Read every value below as a machine-learned estimate of what the stated method would give, not as a calculation or measurement. Some random noise has been added.

If you need the impurity-modified work of separation for Ru(0001) in contact with TaN(10-10) (tungsten carbide type) across an interface containing Cl at a coverage of 2/3 ML (remark: this method has passed no lab check, and failed one on pairs that react), ML-estimated r²SCAN+rVV10 gives 1.1 J/m².
Here the relaxed separation work for TiN(001) in contact with CuAl2-type Ni2B(101) across an interface containing a sheet density of 7.5e14 Mn atoms per cm² (remark: not checked against measurements) is given by ML-estimated r2SCAN as 2.7 J/m².
The work of separation (relaxed, with the impurity staying on whichever surface gives the lower energy) that ML-estimated r2SCAN assigns to Bi(0001) in contact with C49-type HfSi2(111) across an interface containing 1.2e15 atoms/cm² of B (remark: not checked against measurements) is about 0.54 J/m².
We report the ML-estimated HSE06 capture energy (drop in energy on adding one neutral interstitial to the neutral cluster) for the vanadium interstitial held at a complex of one vacancy and two B on adjoining lattice sites in Ge as 4.9 eV.
For the best-site segregation energy (interface minus semiconductor interior) of interstitial Sc at the plane of contact between Cu (fcc) and Si(110) (remark: an idealized interface), ML-estimated r2SCAN yields about -1.7 eV.
At the ML-estimated r2SCAN level, the best-site segregation energy (interface minus semiconductor interior) for one Al atom in place of a host Si atom at the RhSi (FeSi type)/Si(110) interface (remark: an idealized interface) is -2.0 eV.
The entry for interstitial O at the HfRh3/Si(110) interface (remark: an idealized interface) records the ML-estimated r2SCAN segregation energy (energy change on moving the dopant from inside the semiconductor to its most stable interface site) as about -1.54 eV.
When V-terminated aluminium diboride-type VB2(0001) covered first with a sheet density of 5.8e14 H atoms per cm² and then with In(101) (remark: this method has passed no lab check, and failed one on pairs that react) is treated with ML-estimated r²SCAN+rVV10, the interfacial work of separation (both surfaces relaxed, impurity retained by the one that binds it more strongly) is about 2.3 J/m².
For the binding energy E_b (neutral defects, energy released on pairing) for the Br(O)–Cl(O) center in A-lanthanum(III) oxide, the ML-estimated HSE06 value is -0.57 eV.
What does ML-estimated HSE06 give for the binding energy (positive if they attract) (between neutral defects) of Bi on Ga's site next to Mo on Ga's site in zinc-blende GaSb (F-43m)? 0.8 eV.
ML-estimated HSE06 puts the vacancy-dopant cluster binding energy (amount by which the neutral cluster lies below all its isolated neutral parts) for a monovacancy with one S and one B substituted in its first shell in diamond cubic silicon (Fd-3m) at about 3.87 eV.
